Provenance: each value below was estimated by a machine-learned model emulating the named method, and none was calculated or measured. Some random noise has been added.

The ML-r2SCAN data give the segregation energy (energy change on moving the dopant from inside the semiconductor to its most stable interface site) for the Sc interstitial located at the Si(001)/Cu (fcc) boundary (remark: an idealized interface) as -2.2 eV.
Checked the ML-r2SCAN segregation energy (final minus initial energy as the dopant leaves the semiconductor interior for the best interface site) for H at an interstitial site at the interface that Si(111) forms with Y2In (remark: an idealized interface) and got -1.14 eV.
For the dopant segregation energy (best interface site relative to the semiconductor interior, negative if the interface is preferred) for substitutional Mg at the buried interface of PdIn-covered Ge(001) (remark: an idealized interface), the ML-r2SCAN value is -2.4 eV.
Q: What is the ML-r2SCAN dopant segregation energy (best interface site relative to the semiconductor interior, negative if the interface is preferred) for one Ta atom in an interstitial position at the interface of PdGe on Si(111) (remark: an idealized interface)? A: -1.8 eV.
For Zn on Si(110) with substitutional Ge on the Si site at the interface (remark: an idealized interface), the minimum segregation energy (interface minus semiconductor interior, at the most favourable site) expected from ML-r2SCAN is 0.0 eV.
With the ML-r2SCAN functional, the best-site segregation energy (interface minus semiconductor interior) for an interstitial F atom at the interface that Ge(001) forms with CaSi (CrB type) (remark: an idealized interface) works out to -1.9 eV.
The ML-r2SCAN value of the interface segregation energy for substitutional S on the Si site where TaSi2 meets SiGe(110) (remark: an idealized interface) is -3.0 eV.
The segregation energy (minimum dopant energy over interface sites minus its energy within the semiconductor) for Sn occupying one Si site at the Sc (hcp)/SiGe(001) interface (remark: an idealized interface), according to ML-r2SCAN, is about -0.1 eV.
With ML-r2SCAN, the bulk-to-interface transfer energy (dopant energy at the best interface site minus that in the semiconductor) for S occupying one Ge site sitting between the V3Ge film and the Ge(110) surface (remark: an idealized interface) is -3.36 eV.
The value we adopt for the ML-r2SCAN dopant segregation energy (positive if the dopant prefers the semiconductor interior to every interface site) of Fe at an interstitial site at the Sc3Si5/Si(001) interface (remark: an idealized interface) is -2.1 eV.
The short answer is that the ML-r2SCAN energy of segregation (dopant at the optimal interface site minus dopant in the semiconductor) for a substitutional Al atom at the junction of PtSn4 (relaxed from COD 1522862) and Si(110) (remark: an idealized interface) is about -1.4 eV.
The ML-r2SCAN number for the interface segregation energy (referenced to the dopant inside the semiconductor, negative if the best interface site attracts it) of a substitutional Be atom at the boundary between Si(001) and a film of amorphous Si0.7Ge0.3O2 (remark: an idealized interface; a learned potential made the glass) is -1.4 eV.
The ML-r2SCAN result for the interfacial segregation energy of N occupying one Si site at the interface of Pt on Si(110) (remark: an idealized interface) is -2.3 eV.
